Estimated by a model fitted to DFT

Pm3̄m TaIr₃(100)/Pnma FeB(210) junction by ML-estimated r²SCAN+rVV10 => W_sep 5.5 J m⁻²
P6/mmm MgB₂(101̄1)/R3̄m KDyS₂(101̄4) junction by ML-estimated r²SCAN+rVV10 (remark: this method failed a lab check: work of separation) => W_sep 1 J m⁻²
P6/mmm ZrB₂(0001)/P4/nmm SrTiN₂(001) junction by ML-estimated r²SCAN+rVV10 (remark: this method failed a lab check: work of separation) => W_sep 1.3 J m⁻²
P6̄m2 MoP(0001)/P3̄m1 SrZn₂P₂(0001) junction by ML-estimated r²SCAN+rVV10 (remark: this method failed a lab check: work of separation) => W_sep 2.7 J m⁻²
Im3̄m Mo(110)/Fd3̄m HfMo₂(100) junction by ML-estimated r²SCAN+rVV10 => W_sep 5.2 J m⁻²
Cmcm ZrSi₂(010)/Fd3̄m ZnCr₂O₄(100) junction by ML-estimated r²SCAN+rVV10 (remark: this method failed a lab check: work of separation) => W_sep 3 J m⁻²
P4₂/nmc ZrO₂(100)/F4̄3m TiPtGe(110) junction by ML-estimated r²SCAN+rVV10 => W_sep 2.1 J m⁻²
I4/mmm WSi2(101) on P6/mmm SrPd5(10-10) by ML-estimated r²SCAN+rVV10 => W_sep 4 J m⁻²
P63/mmc Hf(10-11) on C2/m Ga2O3(100) by ML-estimated r²SCAN+rVV10 (remark: this method failed a lab check: work of separation) => W_sep 3.3 J m⁻²
P4/mmm MnPt(001)/Fd3̄m Si(100) junction by ML-estimated r²SCAN+rVV10 (remark: this method failed a lab check: work of separation) => W_sep 4.1 J m⁻²
Pm-3m Sc3InN(100) on Fd-3m Ge(100) by ML-estimated r²SCAN+rVV10 (remark: this method failed a lab check: work of separation) => W_sep 2.2 J m⁻²
Rh(001) on TiO2(100) (rutile structure) by ML-estimated r²SCAN+rVV10 (remark: this method failed a lab check: a work of adhesion's change between two substrates) => W_sep 1.3 J m⁻²
Im3̄m Fe(100)/Cmcm V₂B₃(111) junction by ML-estimated r²SCAN+rVV10 => W_sep 4 J m⁻²
Im3̄m W(110)/I4̄2d ZnGeAs₂(110) junction by ML-estimated r²SCAN+rVV10 (remark: this method failed a lab check: work of separation) => W_sep 2.9 J m⁻²
Pm3̄m TmIn₃(110)/Fm3̄m LaSb(100) junction by ML-estimated r²SCAN+rVV10 => W_sep 1.2 J m⁻²
P-3m1 Sc2C(01-11) on P63/mcm Y5Si3(10-10) by ML-estimated r²SCAN+rVV10 => W_sep 2.1 J m⁻²